Estimates, from a fitted model

For each compound: ML-estimated band gap [eV]; ML-estimated static dielectric constant; ML-estimated bulk modulus K [GPa]
TaAg3Se4 | 2.26 5.7 22
CuGeS3 (P42/mnm, No. 136) | 2.01 9.5 33
RbNi2BBr2O3 | 3.47 5.1 29
LiMgP0.8V0.2O4 | 3.88 7.7 90
K2Os2O7 | 0.26 15.0 56
AlBi(SeO3)3 | 4.16 15.6 39
La(CuTe)3 | 0.53 17.1 54
SiSnGa2S6 (Fdd2, No. 43) | 2.35 14.2 31
RbIn5S5.9Te0.1 | 2.24 13.9 30
Sc2Pb2O7 | 2.74 27.7 180
InGaHgTe4 | 1.17 13.9 30
CuGa0.53Cr0.47O2 | 2.94 9.5 170
Ag3TeBrO4 | 1.83 9.5 60
Rb4FeCl6 | 3.30 5.7 19
Rb0.98Na0.02H | 4.72 9.2 10
NdCoTeO | 0.89 20.3 68
RbK(PSe4)2 | 2.29 9.0 14
TlI3TiSe4 | 1.20 16.8 18
Pr2CBr2 | 0.46 16.3 35
K5NiHO4 | 2.12 8.4 34
Sc6Mg2Ba9Hg3O23 | 3.73 20.5 110
PtI2 | 1.66 8.2 22
Cu1.5Ag0.5ZnSnSe4 | 0.98 12.2 58
GeHg4S6 | 1.84 18.5 40